Please note that all values here are machine-learned estimates of the indicated method's results, not actual calculations or measurements. Some random noise has been added.

For Pt at an interstitial site located at the Si(110)/Ti (hcp) boundary (remark: an idealized interface), the segregation energy (minimum dopant energy over interface sites minus its energy within the semiconductor) expected from surrogate r2SCAN is -3.22 eV.
We report the surrogate r2SCAN segregation energy per dopant atom for the ZrSi/Ge(001) interface with substitutional Te (remark: an idealized interface) as -2.36 eV.
For a single Sb atom replacing Ge at the interface of Ge(001) with an overlayer of V (remark: an idealized interface), we find the surrogate r2SCAN segregation energy (dopant energy at the best interface site minus that inside the semiconductor) to be about -1.3 eV.
Surrogate r2SCAN puts the bulk-to-interface segregation energy for the Al_i defect at the interface of amorphous Ga0.7La0.3O1.5 on Si(001) (remark: an idealized interface; a learned potential made the glass) at -3.1 eV.
Based on surrogate r2SCAN, the segregation energy (energy change on moving the dopant from inside the semiconductor to its most stable interface site) for Te substituting for Ge at the buried interface of Hf3Ge2-covered Ge(110) (remark: an idealized interface) is estimated at -2.47 eV.
Density functional theory with surrogate r2SCAN puts the best-site segregation energy (interface minus semiconductor interior) for the Ni3Ge (Cu3Au type)/Si(110) interface with the Mg_Si substitutional defect (remark: an idealized interface) at -2.9 eV.
For an interstitial S atom at the buried interface of Ru2Si-covered SiGe(110) (remark: an idealized interface), surrogate r2SCAN gives the interface segregation energy (referenced to the dopant inside the semiconductor, negative if the best interface site attracts it) as about -0.77 eV.
